{"formula": "KLa₅Te₈", "sg": "Cmc2₁", "xc": "ML-r²SCAN+rVV10", "κ_L (avg., isotopically pure, 300 K, r2SCAN-BTE) [W m⁻¹ K⁻¹]": 0.76}
{"formula": "Ca₂SbN", "sg": "P6₃/mmc", "xc": "ML-HSE06 hybrid DFT", "estimated band gap [eV]": 0.00}
{"formula": "Bi2Mo5O18", "sg": "C2", "case": "at 300 K", "xc": "ML-r2SCAN meta-GGA", "isotopically pure κ_ph [W m⁻¹ K⁻¹]": 1.04}
{"formula": "Rb2WBr4F2", "sg": "R-3", "xc": "ML-r²SCAN+U", "remark": "without LO-TO splitting", "ω_max(Γ) [cm^-1]": 492}
{"formula": "monolayer PdSe2 on Cu(100)", "xc": "ML-r²SCAN+rVV10", "energy per unit area to separate the interface into unrelaxed slabs [J m⁻²]": 2.01}
{"formula": "Nb₇Cd₁₄As₁₁P₂₁", "sg": "Imm2", "xc": "ML-HSE06 hybrid DFT", "estimated band gap [eV]": 0.07}
{"formula": "Y5Nb27Cu2SnMo21", "sg": "I4/mcm", "case": "Sn and Cu on each other's sites, charge: 0", "xc": "ML-r2SCAN meta-GGA", "energy cost of swapping two nearby atoms [eV]": 0.49}
{"formula": "AuGaSiO5", "sg": "P2/m", "xc": "ML-r2SCAN meta-GGA", "estimated band gap [eV]": 1.87}
{"formula": "Ir₃Ga(211) surface", "sg": "Pm3̄n", "xc": "ML-RPBE", "O adsorption energy (RPBE) [eV]": 0.52}
{"formula": "Ti5NiZn4", "sg": "P4/mmm", "xc": "ML-r2SCAN meta-GGA", "ΔE_f [eV atom⁻¹]": -0.25}
{"formula": "Hf2Ti5B4N4", "sg": "R-3m", "case": "(01-15) surface", "xc": "ML-r2SCAN meta-GGA", "γ_surf [J m⁻²]": 2.50}
{"formula": "Ca₄Ga₂N", "sg": "I4₁/amd", "case": "neutral nitrogen vacancy, N-rich chemical potentials", "xc": "ML-r2SCAN meta-GGA", "defect formation energy [eV]": 3.21}
{"formula": "film of Ti₄O₅(101) on SrS₂(001), fit 2", "xc": "ML-r²SCAN+rVV10", "remark": "this method failed a lab check", "work of interfacial separation [J m⁻²]": 3.74}
{"formula": "Al2Te5", "sg": "C2/m", "case": "N on Te's site", "xc": "ML-DD-RSH-CAM", "remark": "further charges may be stable", "trap level E_t − E_v (0/-1) [eV]": 0.07}
{"formula": "amorphous Ni81Bi19 oxide", "xc": "ML-r²SCAN+rVV10", "remark": "a learned potential made the glass", "elastic modulus (E) [GPa]": 78}
{"formula": "In₀.₃₇₅Ga₀.₆₂₅As₀.₀₆₂₅Sb₀.₉₃₇₅/In₀.₅Al₀.₅As₀.₇₅Sb₀.₂₅ on GaP(001)", "xc": "ML-HSE06+SOC", "remark": "this method failed a lab check", "conduction band offset (second layer relative to the first layer) [eV]": 0.10}